Formula  Theory  Remark  Young's modulus [GPa]
amorphous Si0.69Ga0.31ON0.56  ML-r2SCAN+rVV10  a learned potential made the glass  124